All results below come from a machine-learned surrogate that estimates what the named method would give; none is a calculation or measurement. Some random noise has been added.

The ML-estimated r2SCAN+rVV10 data give the relaxed separation work for an interface holding Cl at a dose of 1.0e15 cm^-2 between Mo(110) and tetragonal zirconia-type ZrO2(101) (remark: this method failed a lab check: a work of adhesion's change between two substrates) as 0.5 J/m2.
Within ML-estimated r2SCAN, the relaxed separation work (lower of the values for leaving the impurity on the film or on the substrate) for W(110)/S-ended 211 MAX-type Ti2SC(0001) with Ti at a coverage of 1 ML between film and substrate (remark: not checked against measurements) comes to about 3.3 J/m².
ML-estimated r2SCAN+rVV10 relaxed separation work (lower of the values for leaving the impurity on the film or on the substrate) for the Cu(001)/aluminium diboride-type MgB2(10-11) interface with Cl at 1/2 monolayer coverage (remark: this method has passed no lab check, and failed one on pairs that react): about 0.45 J/m2.
Applied to the Pd(111)-on-rutile-type OsO2(110) interface carrying 11.6 atoms of O per square nanometre (remark: not checked against measurements), ML-estimated r2SCAN gives the work of separation after relaxation as 1.6 J/m2.
The ML-estimated r2SCAN data give the film-substrate work of separation (including relaxation, with the impurity remaining on the surface where it is more stable) for Rh(001)/polar orthorhombic hafnia-type HfO2(100) with O at a coverage of 0.31 ML between film and substrate (remark: not checked against measurements) as about 1.3 J/m².
What does ML-estimated r2SCAN+rVV10 give for the relaxed work of adhesion of the Cr(110)/Si2N2O(010) (sinoite structure) interface with 9.3 atoms of N per square nanometre (remark: this method failed its lab check)? about 1.86 J/m².
Modelling the Ag(111)/pseudobrookite-type Ta3N5(110) boundary decorated with 8.0 atoms/nm² of Ti (remark: not checked against measurements) with ML-estimated r2SCAN, one finds that the relaxed work of separation (impurity left on the energetically preferred surface) is 1.9 J/m².
The relaxed work of separation (cost per unit area of detaching the film, with the impurity on the more favourable face) for the interface between K(110) and Co2Si-type Ni2Si(100) containing an amount of N equivalent to 0.50 ML (remark: this method has passed no lab check, and failed one on pairs that react), according to ML-estimated r2SCAN+rVV10, is 1.3 J/m2.
